## C₁₂As₁₄Cl₄N₄O₂Te (space group P1̄, #2)
ML-r2SCAN+rVV10 results
electron effective mass: 2.18 m0

## Mg₂Ga₂O₅ (space group P1̄, #2)
ML-r2SCANh results
remark: without LO-TO splitting
highest-frequency Γ mode without LO–TO splitting: 761 cm-1

## (120) Pb₄Sn₃TiO₁₂ surface (space group P2₁, #4)
ML-r²SCAN results
specific surface energy: 0.96 J m-2

## KSiVO5 (space group P21/c)
ML-r2SCAN+rVV10 results
formation energy: -2.72 eV atom⁻¹